Estimates, from a fitted model

Columns: ML-estimated volume per atom [Å³]; ML-estimated formation energy [eV/atom]; ML-estimated highest optical phonon frequency [meV]; ML-estimated Debye temperature Θ_D [K]
RbEr1.4Nd0.6Ag3Se5, 25.6, -1.24, 26.8, 196
Na2Ba2As2O7F2, 15.24, -2.57, 112, 343
P-6m2 CdMo6P4, 14.77, -0.45, 56.9, 412
Sr2YbMoO6, 13.55, -3.03, 98.2, 422
SrCuN3, 14.39, -0.13, 177, 344
Cs3CoO3F4N, 19.48, -1.96, 149, 179
Ti2N2O, 11.14, -2.05, 95.6, 628
CdNa2Rh, 21.0, -0.01, 28.7, 209